Properties predicted by machine learning for possibly hypothetical materials

Within ML-r2SCAN+rVV10, two-layer YTe2Se (remark: this method failed a lab check) is found to have a W_sep of 0.39 J/m2.

Within ML-r2SCAN meta-GGA, amorphous Ge27As25Hf48 (remark: a learned potential made the glass) is found to have an ε(0) of 18.

VRh on ZnO(10-10) was studied in ML-r2SCAN with HSE06 band edges (remark: this method failed a lab check), where its barrier height ΦBn equals -0.1 eV.

Within ML-r2SCAN+rVV10 with HSE06 band edges, Pm-3m LaZn(110) on Pmc21 AlInN2(010) [wurtzite (10-10)] (remark: this method failed a lab check) is found to have a barrier height ΦBn of 0.6 eV.